{"compound": "InZn", "space_group": "Pm-3m", "system": "(211) surface", "method": "ML-r²SCAN", "electron work function [eV]": 4.1}